Estimated by a model fitted to DFT

{"compound": "ZnO(0001)A covered by cubic ZrO2(111)", "method": "ML-predicted r2SCAN+rVV10", "work of interfacial separation [J m-2]": 1.98}
{"compound": "Cr(110) covered by PdAs2(110)", "method": "ML-predicted r2SCAN+rVV10", "work of interfacial separation [J m-2]": 3.09}
{"compound": "Fddd TiSi2(111) on Fm-3m ThO2(110)", "method": "ML-predicted r2SCAN+rVV10", "remark": "this method failed a lab check: work of separation", "work of interfacial separation [J m-2]": 0.98}
{"compound": "AlAs(111)A covered by BaS3(101)", "method": "ML-predicted r2SCAN+rVV10", "work of interfacial separation [J m-2]": 0.68}
{"compound": "NbAs(001) covered by NdSb(100)", "method": "ML-predicted r2SCAN+rVV10", "work of interfacial separation [J m-2]": 2.36}
{"compound": "NaH(100) covered by Ti5Si4(101)", "method": "ML-predicted r2SCAN+rVV10", "remark": "this method failed a lab check: work of separation", "work of interfacial separation [J m-2]": 0.88}
{"compound": "LiZn(100) covered by Ti5Si4(001)", "method": "ML-predicted r2SCAN+rVV10", "work of interfacial separation [J m-2]": 2.37}
{"compound": "HfSi(001) covered by ZrS(001)", "method": "ML-predicted r2SCAN+rVV10", "work of interfacial separation [J m-2]": 1.49}
{"compound": "Ba3MgNb2O9(0001) covered by B6P(01-12)", "method": "ML-predicted r2SCAN+rVV10", "work of interfacial separation [J m-2]": 1.72}
{"compound": "SrAgP(10-10) covered by RbErS2(10-14)", "method": "ML-predicted r2SCAN+rVV10", "work of interfacial separation [J m-2]": 0.7}
{"compound": "Nb2Se3(10-1) covered by TaS3(10-2)", "method": "ML-predicted r2SCAN+rVV10", "work of interfacial separation [J m-2]": 0.36}
{"compound": "I41/amd Sn(100) on P6/mmm YCo5(11-21)", "method": "ML-predicted r2SCAN+rVV10", "work of interfacial separation [J m-2]": 2.86}